Machine-learning estimates, not calculations

tetragonal tantalum arsenide (103) on an orthorhombic K2PtS2(011) substrate; surrogate r2SCAN+rVV10 (remark: this method failed a lab check: work of separation); ideal work of separation (W_sep): 0.43 J/m^2
Pm-3m RuAl(100) on Pnma CoB(110); surrogate r2SCAN+rVV10; ideal work of separation (W_sep): 5.66 J/m^2
P-3m1 CaCd2Sb2(0001) on Pm-3m UO3(110); surrogate r2SCAN+rVV10; ideal work of separation (W_sep): 0.56 J/m^2
rhombohedral SmSI(0001) on a hexagonal beryllium oxide (10-10) substrate; surrogate r2SCAN+rVV10; ideal work of separation (W_sep): 0.25 J/m^2